compound & method & remark & electron barrier [eV] \\
\hline
1L-ZrS$_{3}$/Au(111) & ML-r²SCAN+rVV10 with HSE06 band edges & this method failed a lab check & 0.16 \\
monolayer MoS2 on Mg(10-10) & ML-r²SCAN+rVV10 with HSE06 band edges & this method failed a lab check & 0.35 \\
monolayer SnS2 on Au(110) & ML-r²SCAN+rVV10 with HSE06 band edges & this method failed a lab check & 0.16 \\
1L-arsenene/Ca$_{2}$N & ML-r²SCAN+rVV10 with HSE06 band edges & this method failed a lab check & 0.56 \\
1L-α-In$_{2}$Se$_{3}$ (tetrahedral In down)/Sb(01$\bar{1}$2) & ML-r²SCAN+rVV10 with HSE06 band edges & this method failed a lab check & 0.35 \\
1L-BiOI/Ag(100) & ML-r²SCAN+rVV10 with HSE06 band edges & this method failed a lab check & -0.57 \\
monolayer MoSe2 on VS2 & ML-r²SCAN+rVV10 with HSE06 band edges & this method failed a lab check & 1.51 \\
monolayer BiOCl on Mg(10-10) & ML-r²SCAN+rVV10 with HSE06 band edges & this method failed a lab check & -0.52 \\